Estimated by a model fitted to DFT

CdTe, Si atom at an interstitial site with charge 0, zinc-blende / ML-predicted r2SCAN / long-range migration barrier: 0.52 eV
Sc2O3, F interstitial carrying total charge +1, bixbyite / ML-estimated r2SCAN / rate-limiting migration barrier: 2.19 eV
TiO2 in I41/amd, Se on O moving with a neighbouring V_O in the 0 charge state, anatase / estimated r2SCAN / activation energy for migration: 2.77 eV
bixbyite In2O3, -1 state of I atom at an interstitial site / estimated HSE06 / hopping barrier for long-range diffusion: 1.67 eV
SiC in F-43m, Co migration by the interstitial mechanism, 3C, charge 0 / estimated r2SCAN / diffusion barrier: 1.81 eV
GaP, -1 state of the interstitial Re atom, zinc-blende / estimated HSE06 / rate-limiting migration barrier: 1.21 eV
zinc-blende InP, +3 state of substitutional Cl on the P sublattice diffusing with a P vacancy / ML-estimated r2SCAN / migration barrier: 2.23 eV
BN in P63/mmc, migration of interstitial Ru, hexagonal, charge +2 / ML-estimated HSE06 / migration energy: 0.85 eV
ZrO2, 0 state of Ru_int, monoclinic / ML-predicted r2SCAN / activation energy for migration: 2.56 eV
zinc-blende ZnSe, diffusing P interstitials carrying total charge 0 / ML-predicted HSE06 / migration energy: 0.79 eV
GeO2 in P42/mnm, migration of interstitial La, rutile, charge +3 / surrogate r2SCAN / migration energy: 2.13 eV
GaN in P63mc, migration of interstitial Y, wurtzite, charge +3 / ML-predicted HSE06 / diffusion barrier: 1.66 eV
MoS2 in P63/mmc, Ta migration by the interstitial mechanism, bulk 2H, charge +5 / ML-r2SCAN / migration barrier: 1.54 eV
YOF in R-3m, mobile interstitial Cr in the +3 charge state, rhombohedral / estimated r2SCAN / hopping barrier for long-range diffusion: 2.12 eV
ZrSiO4, vacancy-mediated Cl_O (V_O partner), q = +3, zircon-type / ML-estimated r2SCAN / migration barrier: 2.26 eV
TaN in P-6m2, Ti hopping via vacancies, WC-type, on N's site, paired with a vacancy of N / ML-r2SCAN / migration enthalpy: 4.69 eV
bulk 2H-WS2, interstitial P atom, q = +3 / ML-predicted r2SCAN / migration barrier: 1.14 eV
C, Lu_C with a neighbouring V_C in charge state -1, diamond-cubic / ML-estimated HSE06 / migration barrier: 9.42 eV
Ge in Fd-3m, K_int [+1], diamond-cubic / estimated HSE06 / rate-limiting migration barrier: 1.35 eV
ZnTe, N_i, q = +1, zinc-blende / surrogate r2SCAN / kinetic barrier to long-range diffusion: 0.81 eV
GaAs, C_As-V_As pair in the -2 charge state, zinc-blende / ML-HSE06 / migration barrier: 2.59 eV
Ag in Fm-3m, Ag-site Pd with an adjacent Ag vacancy, fcc / surrogate r2SCAN / migration energy: 0.72 eV
zinc-blende BAs, Ti atom at an interstitial site with charge +2 / surrogate r2SCAN / hopping barrier for long-range diffusion: 2.64 eV
GaSb, +2 state of Sn atom at an interstitial site, zinc-blende / ML-r2SCAN / migration barrier: 1.17 eV
hafnon, HfSiO4, Se_int in charge state -2 / estimated HSE06 / hopping barrier for long-range diffusion: 0.53 eV
Ta, Sc_Ta with a neighbouring V_Ta, bcc / surrogate r2SCAN / rate-limiting migration barrier: 0.84 eV
Al2O3 in R-3c, interstitially diffusing Ru in charge state +3, corundum / ML-predicted HSE06 / hopping barrier for long-range diffusion: 3.96 eV
CaF2 in Fm-3m, As migration by the vacancy mechanism, fluorite-type, on F's site, paired with a vacancy of F, charge -1 / surrogate r2SCAN / migration barrier: 2.37 eV
ZnS, Sn interstitial [+2], zinc-blende / ML-r2SCAN / migration energy: 1.04 eV
LiTaO3 in R3c, interstitial Fe diffusion, rhombohedral, charge 0 / ML-HSE06 / migration barrier: 0.81 eV
SnO in P4/nmm, I(O) diffusing via V(O) [+3], tetragonal / surrogate r2SCAN / migration barrier: 1.75 eV
Ga2O3 in C2/m, Fe on interstitial sites in charge state +1, β-phase / surrogate HSE06 / energy barrier for diffusion (excluding formation): 0.14 eV